Machine-learning estimates for materials that may not exist (not simulated directly):

With ML-r²SCAN, we obtain for rhombohedral Pd4Pt3 (R-3m) a C33 of 322 GPa.

With ML-r²SCAN, we obtain for the (01-12) facet of rhombohedral BiInF6 (R-3) (from the bulk band edges) a conduction band minimum below the vacuum level of 3.7 eV.

Calculations on orthorhombic SrIn4Sn2 (Cmmm) with ML-r²SCAN yield a Fermi-surface rms average of v_F of 9 ×10⁵ m/s.

Calculations on hexagonal RbCr3Se3 (P63/m) with ML-r²SCAN yield an energy separation to the next conduction band of the same spin of 0.0 eV.